Machine-learning estimates for materials that may not exist

[ML-r2SCAN+rVV10] monoclinic HgSBr2F4 in C2/m: valence-band hole effective mass = 2.02 m_e
[ML-r2SCAN+U] Ba2Co3Te4PtO16 in P-3m1: valence-band hole effective mass = 10.4 m_e
[ML-r2SCAN with HSE06 band edges] CdS (0001) with a HfNi2Si2 overlayer (remark: this method failed a lab check): n-type SBH = -0.15 eV
[ML-r2SCAN+rVV10] monolayer InSe/In (101) interface: unrelaxed work of separation W_sep = 0.35 J m-2